PaNa5S5 in R-3m, #166, temperature: 300; ML-r2SCAN+rVV10; mean lattice thermal conductivity with one isotope of each element at 300 K by the Boltzmann equation in r2SCAN 2.8 W/(m K)
Nb2CBi in P63/mmc, #194, (0001)-oriented surface; ML-RPBE; adsorption energy of O by RPBE -1.4 eV
amorphous Sb10Te53Se37; ML-r2SCAN+rVV10 (remark: a learned potential made the glass); formation energy 0.1 eV/atom
Ca2CuAuP2 in P-6m2; ML-HSE06; estimated band gap 0.0 eV
amorphous SiO2/HfO2 with an oxide layer of 75% U and 25% Al; ML-r2SCAN (remark: a learned potential made the glass; this method failed a lab check; the HfO2 is largely crystalline); threshold shift -0.12 V
Al0.1875Ga0.8125As/GaAs, coherently strained to (001)-oriented Al0.3125Ga0.6875As; ML-HSE06 + SOC (remark: this method failed a lab check); hole barrier from the first layer into the second -0.1 eV
MgSi2Pt2 in P4/mbm, (211) surface; ML-r2SCAN; work function 4.5 eV
TaNaN2 in P-62m, #189; ML-r2SCAN, quasi-harmonic to first order; mean linear thermal expansion at 300 K by r2SCAN 11 10⁻⁶/K
Ti2CrCo2PdAl2 in P21/m; ML-r2SCAN; bulk modulus 152 GPa
Rb3La2AuS4 in P21/m; ML-r2SCAN; electronic permittivity by r2SCAN 5.1
CrTi2Hf3B8Sb2 in Cmmm, #65; ML-r2SCAN; shear modulus 111 GPa
ordered GaTe0.25Se0.75 in Cm, #8; ML-HSE06; electronic permittivity 7.1
Ti18Sn3Sb2IrO3 in P1, #1; ML-r2SCAN; estimated band gap 0.0 eV
AgKRbCl3 in P21/m, #11; ML-r2SCAN+rVV10; energy of formation -1.7 eV per atom
Hg2SrRb3F9 in P-3m1, #164; ML-r2SCAN; energy of formation -2.7 eV per atom
amorphous zinc lanthanum zirconium tantalum oxide (La/(Zn+La+Zr+Ta) = 0.21, Zr/(Zn+La+Zr+Ta) = 0.18, Ta/(Zn+La+Zr+Ta) = 0.08); ML-r2SCAN+rVV10 (remark: a learned potential made the glass); Young's modulus 95 GPa
Mg6YCa in P4/mmm, #123, (001)-oriented surface; ML-r2SCAN; surface energy 0.8 J/m²
ZrLi2O3 in Pmmn; ML-r2SCAN+U+rVV10, with HSE06's ε∞; static permittivity 20
NaTaO3/AgTa0.25Sb0.75O3, coherently strained to (001)-oriented BiScO3; an ML model of a dielectric-dependent hybrid + SOC (remark: this method failed a lab check); hole barrier from the first layer into the second -0.6 eV
Al5C3N (0001) (P63/mmc) deposited on HfSiO4 (110) (I41/amd); ML-r2SCAN+rVV10 (remark: this method failed a lab check); work of separation 0.8 J/m²
SrGeO3/PbZr0.5Hf0.5O3, coherently strained to (001)-oriented SrHfO3; an ML model of a dielectric-dependent hybrid + SOC (remark: this method failed a lab check); electron barrier from the first layer into the second 2.0 eV
Cs3SbTe4 in Aem2; ML-r2SCAN+rVV10; estimated band gap 1.0 eV
TiTaMnRu in P4mm, (110) surface; ML-r2SCAN; work function 4.6 eV
SrMgTe2 in P3m1, F on Te's site, in the growth that favours it most; ML-r2SCAN with HSE06 band edges (remark: further charges may be stable); formation energy with Fermi level in mid gap 1.0 eV
amorphous Hf57Ti32N11 oxide; ML-r2SCAN+rVV10 (remark: a learned potential made the glass); density 7.3 g/cm³
WMg2Sr3Si2O12 in I41/acd, #142; ML-HSE06; estimated band gap 4.5 eV
SeMn2Sb2 in P-3m1, #164; ML-r2SCAN+rVV10; shear modulus 15 GPa
V3Ti2O10 in Pmn21, #31; ML-r2SCAN+U; hole mass 6 m_e
ML arsenene/TiSe2; ML-r2SCAN+rVV10; unrelaxed work of separation 0.3 J/m²
HfZrMnPt in F-43m, Hf and Zr on each other's sites, charge: 0; ML-r2SCAN; energy to exchange two nearby atoms -0.1 eV
ML ZrS2/ZrSiSe; ML-r2SCAN+rVV10 with HSE06 band edges (remark: this method failed a lab check); electron barrier 0.3 eV
Pd3Au4 in I4/mmm, #139; ML-r2SCAN; plasma frequency 6.4 eV